Estimates for ideal, clean interfaces

formula, method, remark, work of separation [J/m²]
ZnRh2O4(100) on top of InP(100), ML-predicted r2SCAN+rVV10, -, 3.03
Pbcn V2C(111) on Im-3m Ta(100), ML-predicted r2SCAN+rVV10, -, 4.86
Pm-3m TmMg(100) on P-6m2 TaN(10-11), ML-predicted r2SCAN+rVV10, -, 3.51
Ni2Ge(001) on top of LaCuO2(11-20), ML-predicted r2SCAN+rVV10, this method failed a lab check: work of separation, 1.27
P63/mmc NiSb(10-11) on Fd-3m Ag2MoO4(110), ML-predicted r2SCAN+rVV10, this method failed a lab check: work of separation, 1.39
InP(100) on top of InGaAs2(001) [zincblende (100)], ML-predicted r2SCAN+rVV10, -, 1.78
TiH2(101) on top of Cr3C(011), ML-predicted r2SCAN+rVV10, -, 3.61
Cmcm ScSi(010) on I-42d MgGeP2(110), ML-predicted r2SCAN+rVV10, this method failed a lab check: work of separation, 1.74
Fm-3m Pt(110) on I41/amd Sn(100), ML-predicted r2SCAN+rVV10, -, 3.69
CuInS2(110) on top of ilmenite-type CaSnO3(10-14), ML-predicted r2SCAN+rVV10, -, 1.09
HfTe2(0001) on top of AlN(10-10), ML-predicted r2SCAN+rVV10, this method failed a lab check: work of separation, 0.51
CrSb(10-10) on top of Zr3Te(110), ML-predicted r2SCAN+rVV10, -, 3.01
NiSb2(101) on top of LaRh(001), ML-predicted r2SCAN+rVV10, -, 2.09
Pt(111) on top of In4Se3(010), ML-predicted r2SCAN+rVV10, this method failed a lab check: work of separation, 1.58
Ir(110) on top of SrTiO3(100), ML-predicted r2SCAN+rVV10, this method failed a lab check: work of separation, 1.98
In(101) on top of AlSb(111)A, ML-predicted r2SCAN+rVV10, this method failed a lab check: work of separation, 0.91
PtSn(10-10) on top of Co2MnGa(110), ML-predicted r2SCAN+rVV10, -, 2.68
ZrMo2(100) on top of VRh3(100), ML-predicted r2SCAN+rVV10, -, 5.24
body-centered cubic W(110) on top of YPo(100), ML-predicted r2SCAN+rVV10, -, 1.93
AuZn(110) on top of BiOI(001), ML-predicted r2SCAN+rVV10, this method failed a lab check: work of separation, 0.35
TiB2(10-11) on top of YAg(110), ML-predicted r2SCAN+rVV10, -, 2.66
Cu(100) on top of CuPN2(110), ML-predicted r2SCAN+rVV10, this method failed a lab check: work of separation, 2.09
Fm-3m HoAs(100) on P-4m2 Si3Ge(112) [diamond structure (110)], ML-predicted r2SCAN+rVV10, this method failed a lab check: work of separation, 1.34
F-43m TiPtGe(110) on R-3m RbDyO2(10-14), ML-predicted r2SCAN+rVV10, -, 1.49
CoSi(111) on top of TmTl(111), ML-predicted r2SCAN+rVV10, -, 3.14
CaMg2Bi2(0001) on top of NaYS2(0001), ML-predicted r2SCAN+rVV10, -, 0.58
PdCoO2(0001) on top of ZrB2(11-20), ML-predicted r2SCAN+rVV10, -, 5.32
MgPd(111) on top of Mo3Si(111), ML-predicted r2SCAN+rVV10, -, 3.35
TaRu(101) on top of Lu(10-11), ML-predicted r2SCAN+rVV10, -, 3.66
TaRu(110) on top of Nb21S8(100), ML-predicted r2SCAN+rVV10, -, 4.02
P-3m1 SrMg2Sb2(0001) on P63/mmc K3Bi(10-10), ML-predicted r2SCAN+rVV10, -, 0.48
TaSe3(001) on top of LaSn3(100), ML-predicted r2SCAN+rVV10, -, 1.43